{"formula": "In₂Ag₁₃", "sg": "P1̄, triclinic", "xc": "ML-PBEsol", "formation enthalpy [eV/atom]": 0.0}
{"formula": "MgBa₂F₂O₂", "sg": "I4/mmm, tetragonal", "xc": "ML-HSE06", "formation enthalpy [eV/atom]": -3.2}
{"formula": "Bi₃Y₂Sn₂", "sg": "R3̄m, rhombohedral", "xc": "ML-r²SCAN+rVV10", "formation enthalpy [eV/atom]": -0.5}
{"formula": "Ti₅Si₄", "sg": "Cmcm, orthorhombic", "xc": "ML-r2SCAN", "formation enthalpy [eV/atom]": -0.8}